Machine-learning estimates

With ML-r2SCAN, we obtain for Pt5Zn (No. 65) an interband imaginary permittivity ε″ at 3 eV of 12. Calculations on KZrBi (I4/mmm) with ML-r2SCAN+rVV10 yield an interband imaginary permittivity ε″ at 3 eV of 10. With ML-r2SCAN, we obtain for Hf3In5 (No. 63) an interband imaginary permittivity ε″ at 3 eV of 18. With ML-r2SCAN, we obtain for Ti2ZrTe2 (No. 166) an interband imaginary permittivity ε″ at 3 eV of 12.